Output of a DFT surrogate for known or invented materials:

We ran ML-DFT (r2SCAN) on the Ag$_3$Hf–a-HfO$_2$ interface, interfacial oxygen 2 nm⁻² (remark: a learned potential made the glass) and found that its unrelaxed work of separation is 2.90 J/m².
We ran ML-DFT (r2SCAN) on the Lu–a-Al$_2$O$_3$ interface (remark: a learned potential made the glass) and found that its unrelaxed work of separation is 4.58 J/m².
We ran ML-DFT (r2SCAN) on crystalline ScAlN2 on amorphous ZrO2 (remark: a learned potential made the glass) and found that its unrelaxed work of separation is 3.13 J/m².
When the Sr$_3$Sb–a-Al$_2$O$_3$ interface, interfacial oxygen 7 nm⁻² is calculated with ML-DFT (r2SCAN) (remark: a learned potential made the glass), the unrelaxed work of separation is 2.62 J/m².
We ran ML-DFT (r2SCAN) on the AgTi–a-Al$_2$O$_3$ interface, interfacial oxygen 4.5 nm⁻² (remark: a learned potential made the glass) and found that its unrelaxed work of separation is 2.53 J/m².
When Ca3Pt on amorphous ZrO2 with 2 O/nm² between them is calculated with ML-DFT (r2SCAN) (remark: a learned potential made the glass), the unrelaxed work of separation is 3.23 J/m².
When the Ir$_3$Y–a-ZrO$_2$ interface is calculated with ML-DFT (r2SCAN) (remark: a learned potential made the glass), the unrelaxed work of separation is 3.19 J/m².
We ran ML-DFT (r2SCAN) on the crystalline RuZn–a-Al$_2$O$_3$ interface (remark: a learned potential made the glass) and found that its unrelaxed work of separation is 1.24 J/m².
When AgHf on amorphous HfO2 with 2 O/nm² between them is calculated with ML-DFT (r2SCAN) (remark: a learned potential made the glass), the unrelaxed work of separation is 3.26 J/m².
We ran ML-DFT (r2SCAN) on the largely disordered Zr$_3$Ni–a-SiO$_2$ interface (remark: a learned potential made the glass) and found that its unrelaxed work of separation is 3.30 J/m².
We ran ML-DFT (r2SCAN) on the CdOs–a-Al$_2$O$_3$ interface (remark: a learned potential made the glass) and found that its unrelaxed work of separation is 0.63 J/m².
When crystalline SbWC2 on amorphous HfO2 is calculated with ML-DFT (r2SCAN) (remark: a learned potential made the glass), the unrelaxed work of separation is 0.76 J/m².